1. amorphous tellurium barium tantalum oxide (Te0.64Ba0.28Ta0.08O1.76): ML-r2SCAN with HSE06's shift (remark: a learned potential made the glass; this method failed a lab check) predicted optical band gap (Tauc) 3.83 eV
2. amorphous Cu46Al42Bi12 oxide: ML-r2SCAN with HSE06's shift (remark: a learned potential made the glass; this method failed a lab check) predicted optical band gap (Tauc) 3.69 eV
3. amorphous Si34As21Se45: ML-r2SCAN with HSE06's shift (remark: a learned potential made the glass; this method failed a lab check) predicted optical band gap (Tauc) 2.02 eV
4. amorphous S-Te-Si-As (35 at.% Te, 19 at.% Si and 3 at.% As, balance S): ML-r2SCAN with HSE06's shift (remark: a learned potential made the glass; this method failed a lab check) predicted optical band gap (Tauc) 0.96 eV
5. amorphous Ge43Ag23Ta34: ML-r2SCAN with HSE06's shift (remark: a learned potential made the glass; this method failed a lab check) predicted optical band gap (Tauc) 1.92 eV
6. amorphous Al45Co30Si14Zr11 oxynitride with 50% N: ML-r2SCAN with HSE06's shift (remark: a learned potential made the glass; this method failed a lab check) predicted optical band gap (Tauc) 3.51 eV
7. amorphous Si-As-Ge (31 at.% As and 30 at.% Ge, balance Si): ML-r2SCAN with HSE06's shift (remark: a learned potential made the glass; this method failed a lab check) predicted optical band gap (Tauc) 0.94 eV
8. amorphous Se-Sb-S (29 at.% Sb and 14 at.% S, balance Se): ML-r2SCAN with HSE06's shift (remark: a learned potential made the glass; this method failed a lab check) predicted optical band gap (Tauc) 1.26 eV
9. amorphous Ti45Zr37Bi18 oxide: ML-r2SCAN with HSE06's shift (remark: a learned potential made the glass; this method failed a lab check) predicted optical band gap (Tauc) 3.93 eV
10. amorphous P58Te42: ML-r2SCAN with HSE06's shift (remark: a learned potential made the glass; this method failed a lab check) predicted optical band gap (Tauc) 0.59 eV
11. amorphous Zn-Se-S-Si (30 at.% Se, 27 at.% S and 12 at.% Si, balance Zn): ML-r2SCAN with HSE06's shift (remark: a learned potential made the glass; this method failed a lab check) predicted optical band gap (Tauc) 2.48 eV
12. amorphous Al18.5Ge11.8B11.8O35.3N22.6: ML-r2SCAN with HSE06's shift (remark: a learned potential made the glass; this method failed a lab check) predicted optical band gap (Tauc) 4.32 eV
13. amorphous Si28.6Y6Al5.6O29.9N29.9: ML-r2SCAN with HSE06's shift (remark: a learned potential made the glass; this method failed a lab check) predicted optical band gap (Tauc) 4.76 eV
14. amorphous silicon scandium phosphorus oxide (Si0.5Sc0.34P0.16O1.91): ML-r2SCAN with HSE06's shift (remark: a learned potential made the glass; this method failed a lab check) predicted optical band gap (Tauc) 6.21 eV
15. amorphous B66P17Si17 oxide: ML-r2SCAN with HSE06's shift (remark: a learned potential made the glass; this method failed a lab check) predicted optical band gap (Tauc) 7.77 eV
16. Na4As glass: ML-r2SCAN with HSE06's shift (remark: a learned potential made the glass; this method failed a lab check) predicted optical band gap (Tauc) 1.65 eV